C49-TiSi2 on SiGe(001) was studied in ML-DFT-r2SCAN, where its specific interfacial energy equals 1.45 J m-2.
Within ML-DFT-r2SCAN, Mg2Ge (Pnma) is found to have an intrinsic resistivity at 300 K of 57 μΩ cm.
Within ML-r²SCAN+rVV10, the monolayer BiOBr/Pb(100) interface is found to have an unrelaxed work of adhesion of 0.27 J m-2.
Within ML-r²SCAN with HSE06's shift, a-Se54Ge28Te18 (remark: a learned potential made the glass; this method failed a lab check) is found to have an estimated optical gap E_opt from Tauc extrapolation of 1.26 eV.
Within ML-DFT-r2SCAN, Zr48Ni35W9Cu8 amorphous alloy (remark: a learned potential made the glass) is found to have a density of 8.44 g cm⁻³.
BaMoF6 (R-3, rhombohedral) was studied in ML-r²SCAN+U, where its effective mass of electrons equals 22.9 m_0.
Lu3Pd2Ga9 (Immm, orthorhombic) was studied in ML-DFT-r2SCAN, where its incompressibility equals 100 GPa.
Pt3Sn(111) on Y2SiO5(001) was studied in ML-r²SCAN+rVV10 with HSE06 band edges, where its barrier height Φ_Bn equals 3.88 eV.
Tl3Ac2ErTe6 (C2/m, monoclinic) was studied in ML-DFT-HSE06 (remark: 4f levels left out), where its estimated energy gap equals 1.51 eV.
Within ML-DFT-r2SCAN, WMg2 (I4/mmm, tetragonal) is found to have an orientation-averaged linear expansion coefficient α(300 K) of 12.6 ppm/K.
Within ML-DFT-r2SCAN, CsW6N9 (P-62m) is found to have an incompressibility of 115 GPa.
A La_Sr center in Sr4AlNbO8 (P21/c, monoclinic) was studied in ML-DFT-HSE06 (remark: further charges may be stable), where its (0/+1) CTL above the VBM equals 4.04 eV.